ML-r²SCAN predicts that a (130)-oriented Fe3PdP2 surface in Pmc2_1 has a work function φ of 4.63 eV. ML-r2SCAN+rVV10 predicts that the (001) surface of LaTe2 in P4/nmm has a work function φ of 5.05 eV. ML-r²SCAN gives a (111)-oriented Y2GaSe surface in Cm a work function φ of 3.28 eV. ML-r²SCAN gives a (001)-oriented Ti3CrC surface in P4/nmm a work function φ of 3.74 eV. ML-GGA-PBEsol predicts that the (010) surface of V2AsC in Cmcm has a work function φ of 5.04 eV. ML-r²SCAN gives a (01-12)-oriented Ti3Si surface in R-3c a work function φ of 3.74 eV. ML-GGA-PBEsol gives a (311)-oriented VTaBe2 surface in Fm-3m a work function φ of 4.12 eV. ML-r2SCAN+rVV10 predicts that a (210)-oriented W3Sn surface in Pm-3n has a work function φ of 4.54 eV. ML-r²SCAN predicts that a (10-17)-oriented La2SeS surface in R-3m has a work function φ of 2.61 eV. ML-r²SCAN gives a (01-12)-oriented HfTaCN surface in P-3m1 a work function φ of 3.33 eV. ML-r2SCAN+rVV10 gives a (10-14)-oriented Mn2Fe28Ni2Rh7 surface in R-3m a work function φ of 4.17 eV. ML-r²SCAN predicts that the (10-10) surface of Al3Te2 in R-3c has a work function φ of 4.21 eV. ML-r2SCAN+rVV10 gives a (001)-oriented LiSn4Te5 surface in C2/m a work function φ of 4.56 eV. ML-r²SCAN predicts that a (012)-oriented Rh2GaAl surface in Pmma has a work function φ of 4.72 eV. ML-r²SCAN predicts that a (312)-oriented Nb2Mn surface in I4/mcm has a work function φ of 3.99 eV. ML-GGA-PBEsol gives the (100) surface of Sc3Mg3Pt2 in P4/mmm a work function φ of 3.36 eV.